Output of a DFT surrogate for known or invented materials (not calculations):

ML-r2SCAN predicts that rhombohedral Zr6CO [R32, rhombohedral] has an ε2^inter(3 eV) of 13.1. ML-r2SCAN+rVV10 gives orthorhombic calcium bismuth sulfide (Ca3Bi2S) [Cmcm, orthorhombic] an ε2^inter(3 eV) of 5.14.